Learned estimates of DFT results for real and hypothetical materials

[ML-r2SCAN+rVV10] Ga(010) on Sc-ended ScB2(0001) (aluminium diboride structure) (remark: this method failed a lab check): work of separation = 2.84 J/m²